Machine-learning estimates, not calculations

[ML-r²SCAN+rVV10] ZrN(110)/Pt3Sn(111) interface (remark: this method has passed no lab check, and failed one on pairs that react): interfacial cleavage energy = 3.38 J/m²
[ML-r²SCAN+rVV10] hexagonal Ni3N(0001) with a rutile RuO2(101) overlayer: work of separation (WoS) = 2.86 J/m²
[ML-r²SCAN+rVV10] P63/mmc AuSn(10-11) on Pm-3m BaMoO3(100): work of separation (WoS) = 1.19 J/m²
[ML-r²SCAN+rVV10] trigonal TiTe2(0001) with a hexagonal Ru(10-11) overlayer: work of separation (WoS) = 2 J/m²
[ML-r²SCAN+rVV10] cubic Cu3NbSe4(110) with a rhombohedral NaInS2(10-14) overlayer: work of separation (WoS) = 0.66 J/m²
[ML-r²SCAN+rVV10] P42/mnm RuO2(110) on Fm-3m ThN(100): work of separation (WoS) = 4.51 J/m²
[ML-r²SCAN+rVV10] I4/mcm Mo5Si3(100) on I-42m V3S(110): work of separation (WoS) = 4.22 J/m²
[ML-r²SCAN+rVV10] trigonal Sm2O2S(0001) with a L21 Co2FeAl(111) overlayer (remark: this method failed a lab check: work of separation): work of separation (WoS) = 2.53 J/m²
[ML-r²SCAN+rVV10] cubic MgPd(110) with a cubic LuPd(100) overlayer: work of separation (WoS) = 2.59 J/m²
[ML-r²SCAN+rVV10] tetragonal InGaAs2(100) [zincblende (110)] with a L21 Co2FeAl(111) overlayer (remark: this method failed a lab check: work of separation): work of separation (WoS) = 2.7 J/m²
[ML-r²SCAN+rVV10] zircon-type HfSiO4(110) with a cubic HfRu(100) overlayer (remark: this method failed a lab check: work of separation): work of separation (WoS) = 2.08 J/m²
[ML-r²SCAN+rVV10] P4/mmm MnIr(101) on I-42m V3S(101): work of separation (WoS) = 3.74 J/m²
[ML-r²SCAN+rVV10] cubic ScAs(100) with a tetragonal Fe2B(001) overlayer: work of separation (WoS) = 2.48 J/m²
[ML-r²SCAN+rVV10] bcc Cs(111) with a B2 TiTc(110) overlayer: work of separation (WoS) = 0.76 J/m²
[ML-r²SCAN+rVV10] Fd-3m C(100) on R-3c NdAlO3(11-20): work of separation (WoS) = 1.82 J/m²
[ML-r²SCAN+rVV10] tetragonal Ta2Si(101) with a trigonal ZrTe2(0001) overlayer: work of separation (WoS) = 1.31 J/m²